Estimates for ideal, clean interfaces

With ML-predicted r²SCAN+rVV10, we obtain for P63/mcm Zr5Si3(10-10) on P21/m HfTe3(001) a separation work of 1.99 J/m2.

Calculations on Fm-3m Ag(100) on R-3m Sr2NI(10-14) with ML-predicted r²SCAN+rVV10 (remark: this method failed a lab check: work of separation) yield a separation work of 0.82 J/m2.

Calculations on a film of TiAl3(001) on hexagonal Co(10-10) with ML-predicted r²SCAN+rVV10 yield a separation work of 4.23 J/m2.

With ML-predicted r²SCAN+rVV10, we obtain for P63/mmc Ti2AlN(0001) on R-3m Ba3As2O8(0001) (remark: this method failed a lab check: work of separation) a separation work of 0.55 J/m2.